Rough figures, taken from calculations and perturbed at random.

Going by approximate DFT (r2SCAN), the dopant energy at the interface relative to that in bulk GaAs for Mg in place of Ga or In at the interface of In0.25Ga0.75As on GaAs(001) (0.78×10¹⁴ per cm²) should be about -0.2 eV.
For the segregation energy from bulk Si for an interstitial Li atom at the Si₀.₅Ge₀.₅-on-Si(110) interface (1.19×10¹⁴ cm⁻²) (remark: the alloy is an ordered stand-in), the approximate DFT (r2SCAN) value is about -0.11 eV.
The approximate DFT (r2SCAN) result for the dopant energy at the interface relative to that in bulk Si₀.₇₅Ge₀.₂₅ of a substitutional Al impurity (Ge or Si site) at the Si₀.₇₅Ge₀.₂₅-on-Si(110) interface (0.6×10¹⁴ cm⁻²) (remark: the alloy is an ordered stand-in) is about 0.0 eV.
In the approximate hybrid DFT (HSE06) description of magnesium occupying Ge or Si lattice sites at the interface of germanium on (111)-oriented silicon (1.95×10¹⁴ cm⁻²), the segregation energy from bulk Ge is about 0.06 eV.
The short answer is that the approximate hybrid DFT (HSE06) segregation energy from bulk Ge for indium occupying Ge or Si lattice sites at the interface of germanium on (111)-oriented silicon (1.95×10¹⁴ cm⁻²) is about 0.0 eV.
Approximate hybrid DFT (HSE06) puts the dopant energy at the interface relative to that in bulk GaAs for Sn_Al or Sn_Ga at the AlAs/GaAs(001) interface (1.56×10¹⁴ cm⁻²) at about -0.10 eV.
